Approximate values: calculated results with some random noise added.

For diffusion of interstitial titanium in ordered crystalline IGZO (q=+4) (remark: In r2SCAN a form with the displaced host atom further from the guest, or the host further rearranged, lies up to 0.9 eV below the lowest compact form), the upper limit of the migration energy for three-dimensional diffusion at the approximate r²SCAN level of theory is about 2.1 eV.
The approximate HSE06 + SOC result for the ΔEc (ZnTe relative to Hg₀.₃₁₂₅Cd₀.₆₈₇₅Se) of the junction between Cd₀.₆₈₇₅Hg₀.₃₁₂₅Se and ZnTe, coherently strained to (001)-oriented GaSb is 1.5 eV.
The energy change on segregation from the bulk that approximate r2SCAN (VASP, unrelaxed) assigns to substitutional Sn on Si site 2 of plane 4, with 4 Si nearest neighbors, in sample 11 of an amorphous Ti₀.₅₀Si₀.₅₀ contact to Si is about -0.08 eV.
Within approximate HSE06, the metastable ε(−/0) − Ev for the Mg_Si-Zr_Si complex in alpha-quartz silica (P3₂21, No. 154) (remark: Mg_Si–Zr_Si(0) has rearranged away from the named sites; the host may rearrange around Mg_Si–Zr_Si(0)) comes to 4.42 eV.
The short answer is that the approximate HSE06 Eb for neutral defects (> 0 is attractive) for the Si_Al-V_O complex in rhombohedral lanthanum aluminate (R-3c, No. 167) is about 0.71 eV.
The approximate HSE06 prediction for the Eb for Te_As⁺ + Te_As⁺ -> (Te_As-Te_As)²⁺ (> 0 is attractive) of Te on As's site next to Te on As's site in CuAu-I ordered InGaAs2 (P-4m2, an ordered alloy) is -0.7 eV.
For the Ag_Cd-P_Te complex in zinc-blende cadmium telluride, the approximate HSE06 Eb for Fermi level at the conduction band minimum (> 0 is attractive) is about -0.88 eV.
The Eb for V_O⁰ + V_O⁰ -> (V_O-V_O)⁰ (> 0 is attractive) obtained with approximate PBE0 for the V_O-V_O complex in beta-gallium oxide is about 0.57 eV.
The impurity energy in bulk GaAs relative to bulk germanium obtained with approximate r²SCAN for Cu_i at the GaAs/Ge(110) heterointerface (1.46×10¹⁴ per cm²) (remark: another sort of site lies lower) is 0.2 eV.
The predicted ΔEv (WSi₂N₄ relative to YOBr) for an YOBr/WSi₂N₄ van der Waals heterostructure (remark: this method failed a lab check: barrier for holes), using approximate r2SCAN+rVV10 with HSE06 band edges, is about 2.44 eV.
Within approximate HSE06, the Eb for neutral defects (> 0 is attractive) for Li on Ga's site next to a vacancy of O in β-Ga2O3 (C2/m) comes to about 5.2 eV.
